Estimates, from a fitted model

ML-estimated formation enthalpy per atom [eV/atom]
SbTe: -0.12
Dy1 Zn2: -0.44
Bi2 Cu1: 0.05
scandium iodide: -1.4
B0.6Ga1.4O3: -2.4
AlO: -2.8
Mn(BrO3)2: -0.43
Cl1 F2 Na1 O2: -1.0